Approximate values from a learned model for real and hypothetical materials (not simulated directly)

Task: estimate the ML-r2SCAN+U result for LuMnO4 in Pmc21.
Answer: rigidity modulus 56 GPa

Task: estimate the ML-r2SCAN result for ErS on ZnO(0001).
Answer: interface energy -3.27 J m-2

Task: estimate the ML-PBEsol result for La10CrRu3Rh4 in Cmm2.
Answer: bulk resistivity at room temperature 116 μΩ cm

Q: What does ML-r2SCAN+rVV10 give for amorphous As23Te39S38 (remark: a learned potential made the glass)?
A: The elastic modulus (E) is 17.1 GPa.

Task: estimate the ML-r2SCAN result for the PtSn4/Si(111) interface.
Answer: interface energy 0.58 J m-2

Task: estimate the ML-r2SCAN result for Ba5SrPb2Ti3SnO18 in P1.
Answer: conduction-band effective mass 0.49 m_0

Q: What does ML-r2SCAN with HSE06 band edges give for a Mg dopant on an Y site (Mg_{Y}) in YGa2N3 in Cmc21 (remark: further charges may be stable)?
A: The acceptor ionization energy (0/-) is 0.52 eV.

Task: estimate the ML-r2SCAN and r2SCAN+rVV10 result for Th2Si2Se7S3 in Cm.
Answer: low-frequency dielectric constant 9.4

Task: estimate the ML-r2SCAN+rVV10 result for cubic antiperovskite Ca3PN(110) covered by bcc Na(110) (remark: this method failed a lab check).
Answer: work of separation 0.61 J m-2

Task: estimate the ML-HSE06 result for Sr2GeSb2 in P4/mbm.
Answer: estimated E_g 0.00 eV

Q: What does ML-HSE06 give for Ag3IrBr8 in R-3m?
A: The estimated E_g is 0.00 eV.

Q: What does ML-r2SCAN give for Ag3Zr on an a-ZrO2 substrate (remark: a learned potential made the glass; this method failed a lab check)?
A: The effective work function is 3.82 eV.

Task: estimate the ML model of the study of a defect (r2SCAN, against HSE06's band edges) result for a H interstitial (H_{i}) in La3Ga5O12 in Ia-3d (remark: further charges may be stable).
Answer: mid-gap defect formation energy in the most favourable chemical-potential limit 0.38 eV

Q: What does ML-r2SCAN give for NdAgZn2 (102) in Pnma?
A: The WF is 3.36 eV.

Q: What does ML-r2SCAN+rVV10 give for Ga6Te3Se3I2 in Pnma?
A: The conduction-band effective mass is 0.41 m_0.

Task: estimate the ML-r2SCAN+U result for AgCuFeCrO4 in P-1.
Answer: conduction-band effective mass 2.03 m_0

Task: estimate the ML-r2SCAN result for PrDyO3 in Pnma.
Answer: rigidity modulus 67 GPa

Task: estimate the ML-HSE06 result for Cu6Hg3Mn4O12 in R3.
Answer: rigidity modulus 21.0 GPa

Q: What does ML-r2SCAN give for CsLuH2As2O8 in P-1?
A: The K_0 is 42.9 GPa.

Task: estimate the ML-r2SCAN result for the VH2/Ge(111) interface.
Answer: interface energy 1.08 J m-2

Task: estimate the ML-r2SCAN result for Ti6C2Zn in P42/mnm.
Answer: bulk resistivity at room temperature 62 μΩ cm

Task: estimate the ML-r2SCAN+rVV10 result for Ba3SbP in Pnma (at 300 K).
Answer: monoisotopic lattice thermal conductivity 0.69 W m⁻¹ K⁻¹

Task: estimate the ML-r2SCAN+rVV10 with HSE06 band edges result for the α-Ga(001)/tetragonal Ba2HfS4(001) interface (remark: this method failed a lab check).
Answer: electron Schottky barrier -0.44 eV

Q: What does ML-r2SCAN give for amorphous Fe69P15Si16 (remark: a learned potential made the glass; the modulus is about 15% above a fully relaxed glass's)?
A: The elastic modulus (E) is 159 GPa.

Task: estimate the ML-r2SCAN+U result for KScTi3O8 in Cm.
Answer: rigidity modulus 60 GPa

Task: estimate the ML-r2SCAN with HSE06 band edges result for the OsB2/AlN(000-1) interface (remark: this method failed a lab check).
Answer: electron Schottky barrier 1.84 eV

Task: estimate the ML-r2SCANh result for SrB2S3O13 in P4212.
Answer: low-frequency dielectric constant 5.23

Q: What does ML-r2SCAN+rVV10 with HSE06 band edges give for Ru(0001) bonded to Al2SiO5(001)?
A: The electron Schottky barrier is 3.71 eV.

Q: What does ML-r2SCAN+rVV10 give for La2AsS (102) in Pmmn?
A: The WF is 2.59 eV.

Task: estimate the ML-r2SCAN result for ordered Si0.75Sn0.25 in P4/nmm.
Answer: K_0 71 GPa

Task: estimate the ML-r2SCAN+rVV10 with HSE06 band edges result for monolayer SnSe on Ag(111) (remark: this method failed a lab check).
Answer: electron Schottky barrier 0.69 eV

Q: What does ML-r2SCAN+rVV10 with HSE06 band edges give for Cmc21 BaMgF4(010) on I41/amd BaCu2O2(100)?
A: The ΔE_v (BaMgF4 relative to BaCu2O2) is -5.28 eV.